# Neural-network predictions for materials that may not exist

Within ML-r2SCAN meta-GGA, AcAuAsH (P3m1, #156) is found to have an average lattice thermal conductivity κ_L at 300 K without isotope scattering (Boltzmann transport equation, r2SCAN) of 2.82 W/(m·K).